# Estimates from a network trained on simulations for real and hypothetical materials (not calculations)

| Compound | Symmetry | Functional | Remark | Highest optical phonon frequency at Γ [cm-1] |
|---|---|---|---|---|
| Ba3SrUInHS7 | R-3c | ML-r2SCAN+rVV10 | without LO-TO splitting | 815 |
| RbTa(SO4)F2 | Aem2 | ML-r2SCAN meta-GGA | without LO-TO splitting | 1151 |
| CsTmMgTe3 | Cmcm | ML-r2SCAN+rVV10 | without LO-TO splitting | 275 |
| Sr3AlCuSi4S13 | P-1 | ML-r2SCANh | without LO-TO splitting | 613 |
| CaSrSiO4 | P212121 | ML-r2SCAN meta-GGA | without LO-TO splitting | 973 |
| Ga2SiS | I-42d | ML-r2SCAN+rVV10 | without LO-TO splitting | 412 |
| RbH5(AsO4)2 | P21 | ML-r2SCAN meta-GGA | without LO-TO splitting | 3278 |
| La3Al4Si6 | P-3m1 | ML-r2SCAN meta-GGA | without LO-TO splitting | 391 |